Rough figures, taken from calculations and perturbed at random.

The approximate DFT-HSE06 value of the binding energy of the complex (energy cost of separating the pair) for neutral defects for the S–Se complex ($\mathrm{S_{P}}$–$\mathrm{Se_{P}}$) in InP is about -0.24 eV.
Going by approximate DFT-r2SCAN, the segregation energy from bulk AlAs for C in place of As at the interface of AlAs on GaAs(001) (0.78×10¹⁴ per cm²) should be about -0.20 eV.
The entry for the Mg–O complex ($\mathrm{Mg_{Al}}$–$\mathrm{O_{N}}$) in AlN records the approximate DFT-r2SCAN energy of the lowest-lying structure found with net charge 0 and pair distance 3.08 Å, referenced to the closest pair as 0.7 eV.
For reference, the approximate DFT-r2SCAN shift in band alignment of Si$_{0.5}$Ge$_{0.5}$ with respect to silicon for Sn in place of Ge or Si at the interface of Si0.5Ge0.5 on Si(001) (1.69×10¹⁴ per cm²) (remark: the alloy is an ordered stand-in) is 0.0 eV.
